monoclinic Mn$_2$LiK$_2$SiO$_7$ [C2/m, #12]
functional: ML-hybrid DFT (HSE06)
predicted E$_g$: 2.78 eV

triclinic Nb$_3$Bi$_7$O$_{18}$ [P1, #1], N$_{\mathrm{O}}$ defect, in the growth that favours it most
functional: ML-r2SCAN with HSE06 band edges
remark: further charges may be stable
formation energy with the Fermi level at midgap: 2.71 eV